Estimates, from a fitted model

# ML-estimated formation enthalpy [eV per atom]; ML-estimated coefficient of thermal conductivity [W/(m K)]
Ag0.11Te0.89 | -0.01 4.46
Gd6HgS3Cl14 | -2.4 0.84
Ca2P17 | -0.34 4.12
Cd8In5 | -0.03 67
NdK(SeO4)2 | -1.8 2.00
Ho2CdTe4 | -1.3 1.24
La2H5 | -0.65 14.9
Bi2Si2O7 | -2.3 2.25
GeCl | -0.63 1.42
In3Fe2Se2Br9Cl14 | -0.8 0.72
P2IrSe7 | -0.23 3.38
KB3Br10 | -0.8 0.73
K2MoI6 | -0.9 0.66
tetragonal CsMnO (I4/mmm, No. 139) | -1.4 2.26
orthorhombic YMnNbO6 (Pna2_1, No. 33) | -2.9 2.22
Ti0.7Nb0.3P0.95 | -1.2 18.8
MoS2Cl2 | -0.76 2.13
La12P6Mo2S2Se11 | -1.9 1.12
scandium iodide | -1.4 1.24
CaTlAgAs2 | -0.50 1.11
NdCo3S4 | -1.0 2.11
Ni10O3 | -0.39 24.5
Li3AuCl6 | -1.3 1.02
monoclinic Zr(SO3)2 (P2_1/c, No. 14) | -2.1 3.47
LaTeI | -1.8 0.97
CdPt | -0.38 156
monoclinic Co19C12 (C2, No. 5) | 0.10 11.0
KBi | -0.44 4.20
Sr6Zn7F26 | -3.4 2.01
InCl3 | -1.4 1.69
SnH2 | 0.20 7.4
Co3Ge | -0.13 25.4